Surrogate-model predictions

Crystal; Case; Functional; Remark; (+2/0) CTL above the VBM [eV]
monoclinic ZrO2; Zr-site Ta neighboring Zr-site P; estimated DFT-HSE06; shallow levels aren't counted; 4